{"compound": "V₃Pt deposited on InGaP₂(001)", "method": "ML-r²SCAN", "interfacial energy [J/m^2]": 0.43}